Approximate values from a learned model for possibly hypothetical materials (not simulated directly):

ML-DFT-r2SCAN predicts that Ra2Mg6Pd3 intermetallic [P-62m, #189] has a stiffness coefficient c44 of 17.6 GPa.
ML-r2SCAN+rVV10 predicts that Na3ScI6 [P-31c] has a stiffness coefficient c44 of 5.9 GPa.
ML-DFT-r2SCAN gives zirconium gold boride (Zr5Au3B) [P63/mcm, #193] a stiffness coefficient c44 of 45.5 GPa.
ML-DFT-r2SCAN predicts that YPdBiGe2 [I-4m2] has a stiffness coefficient c44 of 23.3 GPa.
ML-DFT-r2SCAN predicts that calcium gallium nitride (Ca3GaN3) [Cmcm, #63] has a stiffness coefficient c44 of 46.4 GPa.
ML-DFT-r2SCAN gives Zr2Co2Sn intermetallic [Cmmm, #65] a stiffness coefficient c44 of 62.7 GPa.
ML-DFT-r2SCAN predicts that Cs3MoO3N [P-1, #2] has a stiffness coefficient c44 of 11.5 GPa.
ML-r2SCAN+rVV10 gives Sn2GeS4 [P21/c] a stiffness coefficient c44 of 13.2 GPa.